Estimated by a model fitted to DFT

ML-estimated r2SCAN+rVV10 gives the NiSi$_2$(110) (Fm$\bar{3}$m)/Pd(111) (Fm$\bar{3}$m) interface a work of separation of 4.16 J/m². ML-estimated r2SCAN+rVV10 predicts that the Th(111) (Fm$\bar{3}$m)/TiS$_3$(001) (P2$_1$/m) interface (remark: this method failed a lab check: work of separation) has a work of separation of 2.28 J/m². ML-estimated r2SCAN+rVV10 predicts that the CuBSe$_2$(101) (I$\bar{4}$2d)/HfZrO$_4$(10$\bar{2}$) (P2$_1$) [ferroelectric hafnia (210)] interface has a work of separation of 1.26 J/m². ML-estimated r2SCAN+rVV10 gives the FeRh(100) (Pm$\bar{3}$m)/NdSb(100) (Fm$\bar{3}$m) interface a work of separation of 2.31 J/m². ML-estimated r2SCAN+rVV10 predicts that the TiSi(110) (Pnma)/CdP$_2$(100) (Pna2$_1$) interface (remark: this method failed a lab check: work of separation) has a work of separation of 1.12 J/m². ML-estimated r2SCAN+rVV10 predicts that the Zr(0001) (P6$_3$/mmc)/Pd$_3$B(010) (Pnma) interface has a work of separation of 4.23 J/m². ML-estimated r2SCAN+rVV10 predicts that the NdS$_2$(010) (P2$_1$/c)/Pb$_2$OClF(010) (Cmme) interface has a work of separation of 0.71 J/m². ML-estimated r2SCAN+rVV10 predicts that the Rh(111) (Fm$\bar{3}$m)/Ti$_2$GaN(0001) (P6$_3$/mmc) interface has a work of separation of 6.3 J/m². ML-estimated r2SCAN+rVV10 gives the Nb$_3$Se$_4$(10$\bar{1}$0) (P6$_3$/m)/AlInAs$_2$(112) (P$\bar{4}$m2) [zincblende (110)] interface (remark: this method failed a lab check: work of separation) a work of separation of 0.94 J/m². ML-estimated r2SCAN+rVV10 gives Im-3m Na(100) on Pm-3m LaPd3(100) a work of separation of 1.76 J/m². ML-estimated r2SCAN+rVV10 predicts that Pb(111) bonded to HfO$_2$(101) (tetragonal zirconia type) (remark: this method failed a lab check: a work of adhesion's change between two substrates) has a work of separation of 0.47 J/m². ML-estimated r2SCAN+rVV10 predicts that the Sr$_3$SiO(100) (Pnma)/K$_2$SnCl$_6$(110) (Fm$\bar{3}$m) interface has a work of separation of 1.38 J/m². ML-estimated r2SCAN+rVV10 gives P-62m TaN(10-10) on R-3 CaSnF6(01-12) (remark: this method failed a lab check: work of separation) a work of separation of 3.02 J/m². ML-estimated r2SCAN+rVV10 gives the ScSi(111) (Cmcm)/PtCoO$_2$(01$\bar{1}$2) (R$\bar{3}$m) interface a work of separation of 3.02 J/m². ML-estimated r2SCAN+rVV10 gives the W(100) (Pm$\bar{3}$n)/TaSb$_2$(20$\bar{1}$) (C2/m) interface a work of separation of 3.19 J/m². ML-estimated r2SCAN+rVV10 gives the Cd(10$\bar{1}$1) (P6$_3$/mmc)/Nb$_3$Sn(100) (Pm$\bar{3}$n) interface a work of separation of 2.5 J/m².